compound; symmetry; functional; interband ε2 at 2 eV
Ru3Zn14V2AlMn6; P-3m1; ML-r2SCAN; 21.8
La3RuSb8; R-3; ML-r2SCAN; 20.6
CaYPo2; Amm2; ML-r2SCAN; 2.34
IrPd2Fe; P4/mmm; ML-r2SCAN; 31.8
Al3La5; I4/mcm; ML-r2SCAN; 21.5
SnCu3Pt12; P4/mmm; ML-r2SCAN; 23.3
Bi2AuZr6; P-62m; ML-r2SCAN; 20.4
GaIn2Mg3La6N3; P2; ML-r2SCAN; 17.8